* NiSc2O4 [Cmc21], at 300 K: ML-r²SCAN+U phonon thermal conductivity of the isotopically pure crystal 10.5 W/(m·K)
* amorphous Pb0.48Ba0.45Bi0.07O1.03: ML-r²SCAN with HSE06's shift (remark: a learned potential made the glass; this method failed a lab check) predicted Tauc bandgap Eg 2.52 eV
* SnCu2Ti8Sc5S20 [P2/m]: ML-HSE06 hybrid DFT predicted energy gap 0.16 eV
* Ta9O25As [C2]: ML-r2SCAN meta-GGA bulk elastic modulus 191 GPa
* C12H17ClN4O [P-1]: ML-r²SCAN+rVV10 average electron effective mass 6.8 m_e
* amorphous Co71B21Ni8: ML-r2SCAN meta-GGA (remark: a learned potential made the glass) ΔE_form 0.03 eV per atom
* BP (001) with a Cd overlayer: ML-r2SCAN meta-GGA γ_int 0.96 J m⁻²
* F-terminated diamond (111) with a VRh overlayer: ML-r²SCAN with HSE06 band edges (remark: this method failed a lab check) n-type Schottky barrier 0.72 eV